formula; space group; theory; bulk modulus [GPa]
Gd4Pt3C4; I-4, No. 82; ML-DFT (r2SCAN); 122
HgTe3; Im-3m, No. 229; ML-r2SCAN+rVV10; 54
CoZrF6; Fm-3m, No. 225; ML-DFT (r2SCAN); 86
HfNb4Mo3; P4mm; ML-DFT (r2SCAN); 192